| Compound | Space group | Case | Functional | Remark | Result |
|---|---|---|---|---|---|
| BiSc3Te6 | Fdd2 | - | ML-r²SCAN+rVV10 | - | bulk modulus 37 GPa |
| SrMg₂S₃(011) surface | Immm | from the bulk band edges | ML-r²SCAN+rVV10 | - | ionization potential 4.6 eV |
| TiAl(101) on Ti-ended Ti2AlC(0001) (211 MAX structure) | - | - | ML-r²SCAN+rVV10 | this method failed a lab check | work of separation 4.2 J/m² |
| Sc2AgCu3 | P4mm | - | ML-r2SCAN | - | bulk modulus 108 GPa |
| ZrOs2 on ZnO(000-1) | - | - | ML-r²SCAN with HSE06 band edges | this method failed a lab check | electron barrier 0.2 eV |
| Cs₂KAl₃F₁₂ | R3̄m | - | ML-r2SCAN | - | hole mass 18 m_e |
| Ag₂Pt₄Sb | P1 | - | ML-r2SCAN | - | plasma frequency 3.6 eV |
| Cu₅Si₂Se | I4/mmm | - | ML-r2SCAN | - | predicted band gap 0.0 eV |
| YCu3Al2 | P6/mmm | - | ML-r2SCAN | - | energy of formation -0.4 eV per atom |
| Tl₂In₁₀Sn₃Te₁₉ | C2 | - | ML-r²SCAN+rVV10 | - | bulk modulus 21 GPa |
| BeGa2Se4 | Pmn21 | (010) surface | ML-RPBE | - | adsorption energy of O by RPBE 1.5 eV |
| Zr₄NbC₅ | I4/m | zirconium hopping between interstitial positions, path: the easiest | ML-r²SCAN on a learned potential's paths | - | migration barrier 1.2 eV |
| Re(101̄0) contact to ML MoSi₂N₄ | - | - | ML-r²SCAN+rVV10 | - | unrelaxed work of separation 0.5 J/m² |
| tetragonal YSi₂(001)/hexagonal BN(0001) | - | - | ML-r²SCAN+rVV10 | this method failed a lab check | work of separation 0.3 J/m² |
| FeMo35N18 | Cm | - | ML-r2SCAN | - | bulk modulus 322 GPa |
| La₃NdAsP₃O₁₆ | Pm | neutral vacancy on the phosphorus sublattice, P-rich | ML-r2SCAN | - | defect formation energy 11.9 eV |
| Lu₆AgHg | Pm3̄ | - | ML-r²SCAN+rVV10 | - | bulk modulus 63 GPa |
| Au | Fm3̄m | dilute S solute | ML-r2SCAN | - | heat of solution from its element 1.4 eV |
| LaITiO₅ | Pbam | - | ML-r²SCAN+U | - | mean electron mass 1.8 electron masses |
| Zn₃BeTe₄ | I4̄2m | - | ML-r²SCAN+rVV10 | - | mean electron mass 0.3 electron masses |
| Ba₂Tc₆S₁₁ | P2₁ | - | ML-r2SCAN | - | energy of formation -1.1 eV per atom |
| In₆WO₁₂ | R3̄ | nitrogen substitutional on oxygen | ML-r²SCAN with HSE06 band edges | further charges may be stable | transition level above valence band (+1/0) 1.5 eV |
| anti-PbCl2-type Cs₂S | - | - | ML-HSEsol | - | predicted band gap 3.2 eV |
| RuPd | P3₁12 | - | ML-r2SCAN | - | plasma frequency 5.6 eV |